# Neural-network predictions (not simulated directly)

According to ML-r²SCAN+rVV10, AgMg(110)/zircon-type YPO$_4$(100) (remark: this method failed a lab check) has a work of separation of 0.81 J/m^2.
At the ML-r²SCAN+rVV10 level, TiN(001)/Al-terminated γ-LiAlO2-type LiAlO$_2$(101) (remark: this method failed a lab check) shows a work of separation of 1.81 J/m^2.
According to ML-r²SCAN+rVV10, Ir(111) on In2O3(11−20) (corundum structure) (remark: this method failed a lab check) has a work of separation of 1.85 J/m^2.
At the ML-r²SCAN+rVV10 level, Bi(0001)/Pt-terminated delafossite-type PtCoO$_2$(0001) (remark: this method failed a lab check) shows a work of separation of 2.80 J/m^2.